ML estimates for real and hypothetical materials (not simulated directly):

At the ML-r2SCAN and HSE06 level, BaPr₂Cu₂O₆ [P-1, #2] shows an electronic part of the relative permittivity (εel) of 4.67. At the ML-HSE06, on the structure from r2SCAN level, Lu₃In₅O₁₂ [Im-3m, #229] shows an ε∞ (HSE06) of 4.02. At the ML-r2SCAN+U and HSE06 level, Co(CO₃)F [Pnma, #62] shows an electronic part of the relative permittivity (εel) of 3.43. At the ML-r2SCAN and PBEsol+U level, HoCrOS₂ [Pnma, #62] shows an electronic part of the relative permittivity (εel) of 9.5. According to ML-HSE06, on the structure from HSEsol, Al₂SiTe [I-42d, #122] has an ε∞ (HSE06) of 9.5. At the ML-HSEsol level, AgBiSe₂ [R-3m, #166] shows an electronic part of the relative permittivity (εel) of 18.1. At the ML-HSE level, CsKAl₄N₂O₄ [Cm, #8] shows an electronic part of the relative permittivity (εel) of 3.16. At the ML-r2SCAN+U and HSE06 level, Hf₃PdS₄F₄ [P2₁3, #198] shows an electronic part of the relative permittivity (εel) of 6.32. According to ML-HSE, Gd₁₅BiO₂₄ [R3, #146] has an electronic part of the relative permittivity (εel) of 4.01. At the ML-HSE level, BaAl₂S₄ [Cccm, #66] shows an electronic part of the relative permittivity (εel) of 4.02. According to ML-r²SCAN, MgCd2Te3 [P3m1] has a r2SCAN electronic dielectric constant of 6.49. At the ML-HSE level, Y₂CoPO₆ [R-3, #148] shows an electronic part of the relative permittivity (εel) of 4.10. At the ML-HSE level, K₅NpUPb₂Se₁₀ [P2₁/c, #14] shows an electronic part of the relative permittivity (εel) of 6.24. According to ML-r²SCAN, SrLi₂Cr₂CdSe₆ [Pc, #7] has a r2SCAN electronic dielectric constant of 7.71. According to ML-r2SCAN+U and HSE06, AgCr(SO₄)₂ [C2/m, #12] has an electronic part of the relative permittivity (εel) of 2.93. According to ML-r²SCAN, K₂SrMo₂O₈ [R-3m, #166] has an electronic part of the relative permittivity (εel) of 2.97.